Compound, Symmetry, System, Method, Remark, Result
Sr2LaCu2NbO8, P-1, -, ML-r²SCAN, -, magnon bandwidth W 352 meV
Cs3GaP3HSe2O17, "Pca2_1, no. 29", -, ML-r2SCAN shifted to the HSE06 gap, -, birefringence at 589 nm 0.021
Ge47MgPt16, "I4/mmm, no. 139", -, ML-r²SCAN, -, volumetric mass density 9 g cm⁻³
C8H2O3Br2, "P-1, no. 2", -, ML-HSE, -, refractive index 1.8
PdSnTe3, "R-3m, no. 166", -, ML-r²SCAN, -, second-order elastic constant C12 36 GPa
Fm-3m LaTe(100) on R-3c NdAlO3(10-11), -, -, ML-r2SCAN+rVV10, -, minimum atom–atom distance between film and substrate 2.3 Å
Ca3SrSi8O8N8, "P1, no. 1", -, ML-r²SCAN, -, ν of the strongest IR band 896 cm^-1
Ag3BiF7, "Cm, no. 8", -, ML-r²SCAN, -, second-order elastic constant C44 13 GPa
Sr2InGaCu4, "Pnma, no. 62", -, ML-r²SCAN, -, interband part of Im ε(ω) at a photon energy of 1.5 eV 20
TbBi2O4Br, P4/mmm, Y on Tb's site, ML-HSE, further charges may be stable; 4f levels left out, (0/-1) thermodynamic transition level below the conduction band edge 0.0 eV
Cs2GaV2O7, "P-42_1m, no. 113", -, ML-r2SCAN+U, -, Debye temperature (Θ_D) 274 K
Mn2O3, "R-3, no. 148", -, ML-r2SCAN+U, -, Debye temperature θ_D from the average phonon frequency 697 K
BeZn7Si8P16, "P4_2bc, no. 106", -, ML-r²SCAN, -, Debye temperature (Θ_D) 523 K
Na2Ga2Se7, "C2/c, no. 15", -, ML-r2SCAN + SOC, -, spin-splitting parameter α of the conduction band 0.000 eV Å
C20H15AuN2P, "C2/c, no. 15", -, ML-r2SCAN+rVV10, -, second-order elastic constant C13 10 GPa
MgSi6Ga5, "Cmmm, no. 65", -, ML-r²SCAN, -, σ_abs/V for a small spherical nanoparticle in water at λ = 700–1350 nm 3.3 μm²/μm³